Surrogate-model predictions

With estimated r²SCAN+rVV10, we obtain for Ba₂PdF₆(100) deposited on Ba₂CaWO₆(110) an interface separation energy of 1.34 J/m². Calculations on Dy(0001) deposited on Co₂B(101) with estimated r²SCAN+rVV10 yield an interface separation energy of 4 J/m². With estimated r²SCAN+rVV10, we obtain for Cr(100) deposited on Ni(100) an interface separation energy of 4.09 J/m². Calculations on Mo₂N(001) deposited on Mo₂B(211) with estimated r²SCAN+rVV10 yield an interface separation energy of 4.06 J/m². Calculations on Fm-3m Au(110) on Fm-3m Al(110) with estimated r²SCAN+rVV10 yield an interface separation energy of 3.25 J/m². With estimated r²SCAN+rVV10, we obtain for V₃Si(100) deposited on LuPd(110) an interface separation energy of 3.14 J/m². With estimated r²SCAN+rVV10, we obtain for Ag(100) deposited on Ca₂Ta₂O₇(110) (remark: this method failed a lab check: work of separation) an interface separation energy of 0.51 J/m². Calculations on Fm-3m DyH2(110) on R-3 Mo3Te4(10-11) with estimated r²SCAN+rVV10 yield an interface separation energy of 1.34 J/m². Calculations on Ir(110) deposited on Cr(110) with estimated r²SCAN+rVV10 yield an interface separation energy of 5.66 J/m². With estimated r²SCAN+rVV10, we obtain for Ti₂O₃(011̄2) deposited on NbRh₃(110) an interface separation energy of 2.66 J/m². Calculations on CoGa(110) deposited on Rb₂Se(110) with estimated r²SCAN+rVV10 (remark: this method failed a lab check: work of separation) yield an interface separation energy of 0.63 J/m². Calculations on Cu₃Sn(001) deposited on Os(0001) with estimated r²SCAN+rVV10 yield an interface separation energy of 3.46 J/m². With estimated r²SCAN+rVV10, we obtain for NbAs(103) deposited on Sr₂NBr(0001) (remark: this method failed a lab check: work of separation) an interface separation energy of 0.39 J/m². Calculations on Sr₃SnO(100) deposited on hexagonal MoTe₂(0001) with estimated r²SCAN+rVV10 (remark: this method failed a lab check: work of separation) yield an interface separation energy of 0.94 J/m². Calculations on R-3m Bi(01-12) on P63/mmc Hf(0001) with estimated r²SCAN+rVV10 yield an interface separation energy of 2.67 J/m². With estimated r²SCAN+rVV10, we obtain for P4/nmm Ta2Se(001) on I4/mmm Pr2O2Te(103) (remark: this method failed a lab check: work of separation) an interface separation energy of 0.5 J/m². Calculations on Mo(110) deposited on NbGa₃(001) with estimated r²SCAN+rVV10 yield an interface separation energy of 4.75 J/m². Calculations on Ir₃Si(001) deposited on Ho(101̄0) with estimated r²SCAN+rVV10 yield an interface separation energy of 4.85 J/m². Calculations on Sr-terminated SrHfO₃(010) covered by Ca(111) with estimated r²SCAN+rVV10 (remark: this method failed a lab check: a work of adhesion's change between two substrates) yield a work of interfacial separation per unit area of 1.01 J/m². With estimated r²SCAN+rVV10, we obtain for CaO(100) deposited on Rb₂PtCl₆(110) an interface separation energy of 0.27 J/m². With estimated r²SCAN+rVV10, we obtain for LaS(100) deposited on CuSe₂(010) an interface separation energy of 1.96 J/m². With estimated r²SCAN+rVV10, we obtain for Ta(110) deposited on MoC(112̄0) an interface separation energy of 5.13 J/m². With estimated r²SCAN+rVV10, we obtain for P-3m1 Pr2O2S(0001) on P-31m CaSb2O6(10-11) an interface separation energy of 1.62 J/m². With estimated r²SCAN+rVV10, we obtain for LaGa₂(0001) deposited on Ti₂GaN(0001) an interface separation energy of 3.55 J/m². With estimated r²SCAN+rVV10, we obtain for Cr₃C(001) deposited on CuGaS₂(103) (remark: this method failed a lab check: work of separation) an interface separation energy of 3.38 J/m². With estimated r²SCAN+rVV10, we obtain for LaRh₂(110) deposited on ZrMo₂(110) an interface separation energy of 4.92 J/m². Calculations on Pm-3m LaSn3(111) on Fm-3m CoSi2(111) with estimated r²SCAN+rVV10 yield an interface separation energy of 2.07 J/m². Calculations on VH₂(110) deposited on Ba₂BiSbO₆(112̄0) with estimated r²SCAN+rVV10 (remark: this method failed a lab check: work of separation) yield an interface separation energy of 2.07 J/m². Calculations on Fm-3m DyH2(111) on Fm-3m Pb(110) with estimated r²SCAN+rVV10 yield an interface separation energy of 1 J/m². Calculations on YAg(110) deposited on CdP₂(010) with estimated r²SCAN+rVV10 (remark: this method failed a lab check: work of separation) yield an interface separation energy of 1.71 J/m². Calculations on P4/nmm AcOBr(001) on 6H SiC(10-10) with estimated r²SCAN+rVV10 yield an interface separation energy of 0.49 J/m². With estimated r²SCAN+rVV10, we obtain for I4/mmm In(101) on R-3m RbHoS2(10-14) (remark: this method failed a lab check: work of separation) an interface separation energy of 0.58 J/m².